hexagonal titanium (P6_3/mmc), dilute Rh dopant; ML-DFT (r2SCAN); enthalpy of solution from the pure element: -0.89 eV